Predictions of a model fitted to DFT for real and hypothetical materials:

Formula	Symmetry	Functional	Result
orthorhombic BLiY	Cmcm	ML-r²SCAN	αV/3 at 300 K 18.5 ppm/K
hexagonal C₂Ca₆MnN₇Ta₂	P6₃mc	ML-r²SCAN, quasi-harmonic to first order	mean linear thermal expansion coefficient at 300 K from r2SCAN 8.6 ppm/K
tetragonal Ba₈Si	I4/mmm	ML-r²SCAN	αV/3 at 300 K 20.1 ppm/K
cubic CV	Fm3̄m	ML-r²SCAN	αV/3 at 300 K 7.9 ppm/K
SrPb2O2Br2	P21/c	ML-r²SCAN, quasi-harmonic to first order	mean linear thermal expansion coefficient at 300 K from r2SCAN 16.7 ppm/K
hexagonal MnO₃Pb	P6₃/mmc	ML-r²SCAN	αV/3 at 300 K 9.7 ppm/K
BeInBO4	I-4	ML-r²SCAN, quasi-harmonic to first order	mean linear thermal expansion coefficient at 300 K from r2SCAN 3.9 ppm/K
CdZnS2	P-4m2	ML-r²SCAN+rVV10	αV/3 at 300 K 5.5 ppm/K
pseudolyonsite (Cu₃O₈V₂)	-	ML-r²SCAN	αV/3 at 300 K 8.7 ppm/K
orthorhombic La₂O₄Zn	Pnma	ML-r²SCAN	αV/3 at 300 K 6.3 ppm/K
hexagonal HfN₂₅Ti₃₃	P6₃mc	ML-r²SCAN	αV/3 at 300 K 6.4 ppm/K
cubic Ge₄Sc₅	Fm3̄m	ML-r²SCAN	αV/3 at 300 K 11.3 ppm/K
Ti5N4	C2/m	ML-r²SCAN	αV/3 at 300 K 6.5 ppm/K
monoclinic Au₃Ga₄In₈Pd₅Pt₁₀	C2/m	ML-r²SCAN, quasi-harmonic to first order	mean linear thermal expansion coefficient at 300 K from r2SCAN 12.6 ppm/K
triclinic MgRu	P1	ML-r²SCAN, quasi-harmonic to first order	mean linear thermal expansion coefficient at 300 K from r2SCAN 10.6 ppm/K
W26S53	P1	ML-r²SCAN	αV/3 at 300 K 7.3 ppm/K
TaTi2N	Cmmm	ML-r²SCAN	αV/3 at 300 K 5.7 ppm/K
cubic Cu₂Os₃Sb₆Y₉	Pm3̄n	ML-r²SCAN, quasi-harmonic to first order	mean linear thermal expansion coefficient at 300 K from r2SCAN 10.2 ppm/K
cubic Ag₂InZn	Fm3̄m	ML-r²SCAN	αV/3 at 300 K 25.7 ppm/K
cubic CFe₂Ti₄	Fd3̄m	ML-r²SCAN, quasi-harmonic to first order	mean linear thermal expansion coefficient at 300 K from r2SCAN 7.6 ppm/K
hexagonal Cu₂Rh₃Sr	P6/mmm	ML-r²SCAN	αV/3 at 300 K 10.9 ppm/K
monoclinic Li₂O₉Po₄	C2/m	ML-r²SCAN, quasi-harmonic to first order	mean linear thermal expansion coefficient at 300 K from r2SCAN 14.0 ppm/K
trigonal Mg₂N₃Sc	P3̄m1	ML-r²SCAN, quasi-harmonic to first order	mean linear thermal expansion coefficient at 300 K from r2SCAN 10.3 ppm/K
hexagonal Au₂Hf₃In₃	P6̄2m	ML-r²SCAN, quasi-harmonic to first order	mean linear thermal expansion coefficient at 300 K from r2SCAN 11.3 ppm/K
cubic Al₂CMn₆	Fm3̄m	ML-r²SCAN, quasi-harmonic to first order	mean linear thermal expansion coefficient at 300 K from r2SCAN 11.7 ppm/K
ErNiGe3	Cmmm	ML-r²SCAN	αV/3 at 300 K 11.5 ppm/K
trigonal Cd₂₁Hg₇InZn₃	P3̄	ML-r²SCAN	αV/3 at 300 K 23.4 ppm/K
tetragonal CrPdPtRh	P4mm	ML-r²SCAN, quasi-harmonic to first order	mean linear thermal expansion coefficient at 300 K from r2SCAN 10.5 ppm/K
trigonal Ga₂HgS₂	P31c	ML-r²SCAN+rVV10	αV/3 at 300 K 12.2 ppm/K
VMnSi4	C2/m	ML-r²SCAN, quasi-harmonic to first order	mean linear thermal expansion coefficient at 300 K from r2SCAN 8.5 ppm/K
orthorhombic O₇RuY₂	Cmcm	ML-r²SCAN, quasi-harmonic to first order	mean linear thermal expansion coefficient at 300 K from r2SCAN 8.0 ppm/K
K2PaTaO6	C2/c	ML-r²SCAN	αV/3 at 300 K 7.3 ppm/K